Wherever a method is named below, the value is a machine-learned estimate of what it would give, not a calculation or measurement. Some random noise has been added.

The ML-r2SCAN+rVV10 number for the relaxed interfacial work of separation of an overlayer of Ta(110) on Ti5Si3(10-10) (Mn5Si3 structure) with S impurities at 1.3e15 cm⁻² at the buried interface (remark: this method has passed no lab check, and failed one on pairs that react) is 2.31 J/m2.
The energy of segregation (dopant at the optimal interface site minus dopant in the semiconductor) for ScNiSi on Si(111) with an interstitial N atom at the interface (remark: an idealized interface), according to ML-r2SCAN, is -2.2 eV.
ML-r2SCAN predicts the relaxed separation work for Nb(110) deposited over a sheet density of 5.7e14 H atoms per cm² on MgO(001) (rock salt structure) (remark: not checked against measurements) to be 0.4 J/m2.
The ML-HSE06 value of the pair binding strength (energy by which the neutral pair lies below its separate neutral constituents) for monoclinic HfO2 with Hf at an interstitial site sitting right next to the Ni interstitial is about -0.8 eV.
The complex binding energy (sum of the two neutral formation energies minus that of the neutral pair) that ML-HSE06 assigns to the nearest-neighbour configuration of one Ga atom in place of a host Sn atom and the Li-on-Sn substitution in SnO2 is about -0.22 eV.
Within ML-HSE06, the binding energy (cost of moving the two defects far apart, all species neutral) for a defect pair in cubic BN with a single La atom replacing B next to the Cr interstitial comes to about 0.9 eV.
Entry for a complex of an interstitial H atom and the Ba_Zr substitutional defect at nearest-neighbour separation in monoclinic ZrO2: ML-HSE06 binding energy (neutral pair relative to its separate neutral parts, positive if bound) = about 5.02 eV.
We report the ML-r2SCAN interfacial segregation energy (energy at the preferred interface site, taking the semiconductor interior as zero) for a single Zn atom replacing Si at the boundary between Si(111) and a film of PdH (relaxed from COD 1539199) (remark: an idealized interface) as about -2.1 eV.
For Mo3Ge (A15) on Si(110) with the Se_Si substitutional defect at the interface (remark: an idealized interface), ML-r2SCAN gives the segregation energy per atom (most stable interface position minus a position inside the semiconductor) as -1.97 eV.
The value we adopt for the ML-r2SCAN relaxed film-substrate work of separation of Au(001) on CrB-type VB(111) with H at 3.8 atoms per nm² trapped beneath the film (remark: not checked against measurements) is 1.9 J/m2.
Result for the Au interstitial and Al at an interstitial site side by side in SiGe (F-43m), ML-HSE06 level, pair binding energy (neutral charge states, negative if unbound): about 1.7 eV.
Based on ML-r2SCAN, the energy of segregation (dopant at the optimal interface site minus dopant in the semiconductor) for Sn occupying one Si site at the Si(110) face beneath a layer of V3Ge (relaxed from COD 1538974) (remark: an idealized interface) is estimated at -0.2 eV.
Density functional theory with ML-r2SCAN puts the interfacial work of separation for the Pt(111)-on-B-type pentoxide-type Nb2O5(111) interface carrying H at 0.87 monolayer coverage (remark: not checked against measurements) at about 0.3 J/m2.
